ML-HSE06 gives the Zr_Er defect in ErMoO4Cl (C2/m) (remark: further charges may be stable; 4f levels left out) a (0/+1) donor level above the valence band of 2.67 eV. ML-r2SCAN+D3 predicts that amorphous As36Te13Se51 (remark: a learned potential made the glass) has an energy of formation per atom of 0.00 eV/atom. ML-r2SCAN predicts that Ta12MnCu6Ge5 (10-11) (R3m) has a WF of 4.25 eV. ML-DD-RSH-CAM gives the Ge_As defect in MgAl2As2 (R-3m) (remark: further charges may be stable) a (-1/0) acceptor level above the valence band of 0.00 eV.